Estimates for ideal, clean interfaces

Fm-3m NbC(100) on Fd-3m TiW(111) [bcc (111)] by surrogate r2SCAN+rVV10 => work of separation 3.78 J/m²
nickel (100)/silver aluminate (11-20) by surrogate r2SCAN+rVV10 (remark: this method failed a lab check: work of separation) => work of separation 1.74 J/m²